These calculated values have been blurred a little, so none is exact

With approximate HSE06, we obtain for the F interstitial and an interstitial F atom side by side in 4H-SiC a complex binding energy, F_i(-1) + F_i(-1) → F_i–F_i(-2) of -0.58 eV. Calculations on a complex of the aluminum vacancy and a hydrogen atom at an interstitial site in θ-Al2O3 with approximate HSE06 yield a binding energy (positive if they attract) (between neutral defects) of 6.32 eV. With approximate HSE06, we obtain for a complex of Nb on the Hf sublattice and a single Sc atom replacing Hf at nearest-neighbour separation in monoclinic HfO2 an energy lowering upon pairing, Nb_Hf(+1) + Sc_Hf(0) → Nb_Hf–Sc_Hf(+1) of 0.28 eV. With approximate HSE06, we obtain for the nearest-neighbour configuration of the B_Si substitutional defect and the Cu_i defect in silicon an energy lowering upon pairing, B_Si(-1) + Cu_i(+1) → B_Si–Cu_i(0) of 0.93 eV.